Values estimated by a neural network for real and hypothetical materials (not simulated directly)

formula & theory & remark & result \\
\hline
non-crystalline Al$_{0.41}$Ta$_{0.33}$Si$_{0.26}$O$_{1.96}$ & ML-hybrid DFT (HSE06) & a learned potential made the glass & predicted gap with tail states 4.93 eV \\
non-crystalline Te$_{0.58}$Si$_{0.26}$Ge$_{0.12}$As$_{0.04}$ & ML-hybrid DFT (HSE06) & a learned potential made the glass & predicted gap without tail states 1.60 eV \\
amorphous Sb28Ge5Se56Te11 & ML-r2SCAN+D3 & a learned potential made the glass & predicted gap without tail states 1.29 eV \\
non-crystalline silicon yttrium scandium oxynitride (Si$_{0.62}$Y$_{0.33}$Sc$_{0.05}$O$_{1.164}$N$_{0.431}$) & ML-hybrid DFT (HSE06) & a learned potential made the glass & predicted gap with tail states 4.56 eV \\
non-crystalline S$_{0.41}$Te$_{0.3}$Sb$_{0.29}$ & ML-r2SCAN+D3 & a learned potential made the glass & predicted gap without tail states 1.08 eV \\
non-crystalline Ge$_{0.55}$Te$_{0.45}$ & ML-hybrid DFT (HSE06) & a learned potential made the glass & predicted gap without tail states 1.24 eV \\
non-crystalline silicon aluminum strontium oxynitride (Si$_{0.63}$Al$_{0.33}$Sr$_{0.04}$O$_{0.897}$N$_{0.598}$) & ML-DFT (r2SCAN) & a learned potential made the glass & predicted gap with tail states 3.51 eV \\
non-crystalline Sr$_{0.58}$Si$_{0.42}$O$_{1.42}$ & ML-hybrid DFT (HSE06) & a learned potential made the glass & predicted gap with tail states 5.10 eV \\
amorphous Si35Mg29Y20Sc16 oxide & ML-DFT (r2SCAN) & a learned potential made the glass & predicted gap with tail states 4.40 eV \\
non-crystalline S$_{0.68}$Ga$_{0.23}$Al$_{0.09}$ & ML-r2SCAN+D3 & a learned potential made the glass & predicted gap without tail states 2.14 eV \\
non-crystalline Ga$_{0.42}$As$_{0.2}$S$_{0.15}$Te$_{0.13}$Ge$_{0.1}$ & ML-r2SCAN+D3 & a learned potential made the glass & predicted gap without tail states 1.54 eV \\
non-crystalline Te$_{0.67}$Sn$_{0.25}$Ga$_{0.08}$ & ML-r2SCAN+D3 & a learned potential made the glass & predicted gap without tail states 0.94 eV \\
non-crystalline Te$_{0.7}$Sb$_{0.16}$Ge$_{0.14}$ & ML-hybrid DFT (HSE06) & a learned potential made the glass & predicted gap without tail states 1.19 eV \\
amorphous Al67As33 oxide & ML-DFT (r2SCAN) & a learned potential made the glass & predicted gap with tail states 3.71 eV \\
non-crystalline Mg$_{0.63}$Sr$_{0.31}$Ta$_{0.06}$O$_{1.09}$ & ML-hybrid DFT (HSE06) & a learned potential made the glass & predicted gap with tail states 4.37 eV \\
amorphous Se29S71 & ML-hybrid DFT (HSE06) & a learned potential made the glass & predicted gap without tail states 2.96 eV \\